Properties predicted by machine learning (not first-principles results)

Cl6 Co1 K1 Rb2 (Immm, No. 71); ML-r2SCAN+U+rVV10; m<sub>h</sub>* 3.6 m₀
Eu1 Gd1 O8 V2 (P4/mbm, No. 127); ML-r²SCAN; m<sub>h</sub>* 8.3 m₀
Er2Al3N5 (P-3c1); ML-r²SCAN; m<sub>h</sub>* 0.94 m₀
C1 Cl1 N3 Nd2 (P-31m, No. 162); ML-r2SCAN+rVV10, without spin-orbit coupling, averaged at 300 K; avg. m<sub>h</sub>* 1.58 m₀
Ag1 Al1 Cd2 Se4 (I-42m, No. 121); ML-r2SCAN+rVV10; m<sub>h</sub>* 1.03 m₀
GaAu2InO6 (C2/c); ML-r2SCAN+rVV10; m<sub>h</sub>* 2.31 m₀
Cl6 Mg1 Zr1 (Fm-3m, No. 225); ML-r²SCAN; m<sub>h</sub>* 1.83 m₀
C2H6O6Pb (P212121); ML-r2SCAN+rVV10; m<sub>h</sub>* 2.86 m₀
Na1 O2 Rb5 Se1 (P4/mmm, No. 123); ML-r2SCAN+rVV10; m<sub>h</sub>* 2.62 m₀
Br2 K1 Rb1 Se2 Zn2 (P1, No. 1); ML-HSE06 with spin-orbit coupling where it matters, averaged at 300 K, over all directions; HSE06 mean hole effective mass m<sub>h</sub>* 1.10 m₀
Al1 Li1 O1 S1 (Pmc2<sub>1</sub>, No. 26); ML-r²SCAN; m<sub>h</sub>* 1.53 m₀
B1 Se3 Sn1 (P2<sub>1</sub>/c, No. 14); ML-r2SCAN+rVV10; m<sub>h</sub>* 0.72 m₀
Ba1 Br6 Na4 (Cmcm, No. 63); ML-r2SCAN+rVV10; m<sub>h</sub>* 2.52 m₀
delta-Ho<sub>2</sub>Si<sub>2</sub>O<sub>7</sub> (Pnma, No. 62); ML-r²SCAN; m<sub>h</sub>* 3.7 m₀
Be1 H4 O4 Sr1 (I4<sub>1</sub>/acd, No. 142); ML-r²SCAN; m<sub>h</sub>* 4.1 m₀
C<sub>3</sub>H<sub>3</sub>O<sub>2</sub>N<sub>4</sub>I (P-1, No. 2); ML-r2SCAN+rVV10; m<sub>h</sub>* 4.5 m₀
LuHBrF (R-3m); ML-r2SCAN+rVV10; m<sub>h</sub>* 1.40 m₀
Cd8 F8 O16 S3 Se1 (P-1, No. 2); ML-r²SCAN; m<sub>h</sub>* 6.3 m₀
H<sub>32</sub>C<sub>26</sub>N<sub>6</sub>O<sub>13</sub> (P-1, No. 2); ML-r2SCAN+rVV10; m<sub>h</sub>* 14.5 m₀
LiPr2(CN2)2F3 (C2/c); ML-r²SCAN; m<sub>h</sub>* 2.42 m₀
Ag3 Co4 Mg3 O14 Ru2 (P-1, No. 2); ML-r²SCAN; m<sub>h</sub>* 3.5 m₀
Am1 K3 O8 P2 (P-3m1, No. 164); ML-r²SCAN; m<sub>h</sub>* 16.0 m₀
Ge12 H17 N3 S1 Te6 (Fdd2, No. 43); ML-r2SCAN+rVV10; m<sub>h</sub>* 1.31 m₀
Ca6 Er2 Ga4 S15 (P2/c, No. 13); ML-r²SCAN; m<sub>h</sub>* 1.41 m₀
Sb2SeS2 (Pnma); ML-r2SCAN+rVV10; m<sub>h</sub>* 0.54 m₀
Bi1 Br3 Ga1 I1 (P1, No. 1); ML-r2SCAN+rVV10; m<sub>h</sub>* 2.00 m₀
Cs1 Hf6 O13 Rb1 (Cm, No. 8); ML-r2SCAN, averaged at 300 K, over all directions; avg. m<sub>h</sub>* 7.6 m₀
O8 Sn1 W2 (C2/c, No. 15); ML-r2SCAN+U; m<sub>h</sub>* 4.4 m₀
O6 Rb2 Sr1 Ti2 (I4/mmm, No. 139); ML-r²SCAN; m<sub>h</sub>* 2.11 m₀
Ga2 La1 P3 (Pmc2<sub>1</sub>, No. 26); ML-r2SCAN+rVV10; m<sub>h</sub>* 0.64 m₀
Cl6 Pt1 Zr1 (P-3, No. 147); ML-r2SCAN+U+rVV10; m<sub>h</sub>* 6.9 m₀
CuSeO4 (P21/m); ML-r2SCAN+rVV10; m<sub>h</sub>* 5.1 m₀